Estimated by a model fitted to DFT

monoclinic HfO2 (space group P21/c), La on Hf's site next to Re on Hf's site by ML-HSE (remark: shallow levels aren't counted) -> E(2+/+) - E_VBM 2.11 eV
β-Si3N4 (space group P63/m), I on N's site next to Si on N's site by ML-HSE (remark: shallow levels aren't counted) -> E(−/3−) - E_VBM 5.62 eV
monoclinic ZrO2, copper interstitial defect neighboring an yttrium-on-zirconium substitution (Cu_i–Y_Zr) by estimated HSE (remark: shallow levels aren't counted) -> E(0/2−) - E_VBM 4.76 eV
4H-SiC (space group P6_3mc), antimony-on-carbon substitution neighboring a palladium-on-silicon substitution (SbC–PdSi) by estimated HSE (remark: shallow levels aren't counted) -> E(2+/+) - E_VBM 0.07 eV
alpha-quartz SiO2 (space group P3221), Re on Si's site next to a vacancy of Si by ML-predicted HSE (remark: shallow levels aren't counted) -> E(2+/+) - E_VBM 0.99 eV
alpha-Al2O3, titanium-on-aluminum substitution neighboring a lutetium-on-aluminum substitution (TiAl–LuAl) by ML-HSE (remark: shallow levels aren't counted) -> E(0/−) - E_VBM 6.01 eV
C (space group Fd-3m), substitutional rhenium neighboring substitutional arsenic (ReC–AsC) by ML-predicted HSE (remark: shallow levels aren't counted) -> E(0/−) - E_VBM 4.55 eV
beta-Ga2O3 (space group C2/m), sodium interstitial defect neighboring a tantalum-on-gallium substitution (Na_i–Ta_Ga) by ML-predicted HSE (remark: shallow levels aren't counted) -> E(3+/2+) - E_VBM 2.96 eV